Neural-network predictions for known or invented materials

* Rh3Cu3Ge2As (space group P-62m): ML-DFT (r2SCAN) v_F,rms 4.69 ×10⁵ m/s
* PdPtSrGe2 (space group P4/nmm): ML-DFT (r2SCAN) v_F,rms 6.24 ×10⁵ m/s
* Ni2AuCa2 (space group C2/m): ML-DFT (r2SCAN) v_F,rms 4.09 ×10⁵ m/s
* AuMg2Sr8 (space group C2/m): ML-DFT (r2SCAN) v_F,rms 2.81 ×10⁵ m/s
* Ba3Al11 (space group Immm): ML-DFT (r2SCAN) v_F,rms 5.74 ×10⁵ m/s
* Ir2Mg5 (space group Ibam): ML-DFT (r2SCAN) v_F,rms 6.66 ×10⁵ m/s
* TiZr2MgSe6 (space group R3): ML-DFT (r2SCAN) v_F,rms 1.31 ×10⁵ m/s
* Y8NiS6N (space group Pmmm): ML-DFT (r2SCAN) v_F,rms 4.12 ×10⁵ m/s
* MnPd12Sb3 (space group P4/mmm): ML-DFT (r2SCAN) v_F,rms 3.75 ×10⁵ m/s
* Pt4Pd5MoNb3 (space group P4mm): ML-DFT (r2SCAN) v_F,rms 4.64 ×10⁵ m/s
* Pt3Mg5 (space group C2/m): ML-DFT (r2SCAN) v_F,rms 7.37 ×10⁵ m/s
* MoCrTi4 (space group C2/m): ML-DFT (r2SCAN) v_F,rms 2.32 ×10⁵ m/s